Surrogate-model predictions

Crystal, Method, Remark, Result
PdSb2(100) [Pa-3] grown on V2B3(010) [Cmcm], estimated r²SCAN+rVV10, -, work of separation per unit area 2.73 J m⁻²
Zn(0001)/MgSiN2(100) (β-NaFeO2 type) interface, estimated r²SCAN+rVV10, this method failed its lab check, interface separation energy 1.4 J m⁻²
Sr3GeO(100) [Pnma] grown on SrZrO3(110) [Pm-3m], estimated r²SCAN+rVV10, -, work of separation per unit area 0.76 J m⁻²
Ti3AlC(100) [Pm-3m] grown on PrMg2(110) [Fd-3m], estimated r²SCAN+rVV10, -, work of separation per unit area 2.33 J m⁻²
P-3m1 MgAl2C2(0001) on R-3m RbTmO2(0001), estimated r²SCAN+rVV10, -, work of separation per unit area 0.23 J m⁻²
YMg(100) [Pm-3m] grown on Ba3SiO5(110) [I4/mcm], estimated r²SCAN+rVV10, this method failed a lab check: work of separation, work of separation per unit area 1.66 J m⁻²
Nb2Se(100) [C2/m] grown on Nb2AlC(10-10) [P63/mmc], estimated r²SCAN+rVV10, -, work of separation per unit area 1.85 J m⁻²
ScRh3(111) [Pm-3m] grown on Pd(100) [Fm-3m], estimated r²SCAN+rVV10, -, work of separation per unit area 3.93 J m⁻²
Cu6Sn5(001) [C2/c] grown on Hf3Si2(100) [P4/mbm], estimated r²SCAN+rVV10, -, work of separation per unit area 3.39 J m⁻²
LaSe(100) [Fm-3m] grown on Ba2In2O5(100) [Ima2], estimated r²SCAN+rVV10, this method failed a lab check: work of separation, work of separation per unit area 3.03 J m⁻²
TiNb3O6(10-11) [R-3] grown on Sr2PdO3(001) [Immm], estimated r²SCAN+rVV10, -, work of separation per unit area 1.6 J m⁻²
Fe4N(100) [Pm-3m] grown on TbHg(111) [Pm-3m], estimated r²SCAN+rVV10, -, work of separation per unit area 3.26 J m⁻²
RhSi(100) [P213] grown on HoTe(100) [Fm-3m], estimated r²SCAN+rVV10, -, work of separation per unit area 1.82 J m⁻²
BaSnF6(11-20) [R-3] grown on SrNiF6(10-10) [R-3m], estimated r²SCAN+rVV10, -, work of separation per unit area 0.24 J m⁻²
Ga(010)/In2O3(11−20) (corundum structure) interface, estimated r²SCAN+rVV10, this method failed a lab check: a work of adhesion's change between two substrates, interface separation energy 1.65 J m⁻²
Fm-3m YSb(100) on Im-3m Nb(110), estimated r²SCAN+rVV10, -, work of separation per unit area 2.21 J m⁻²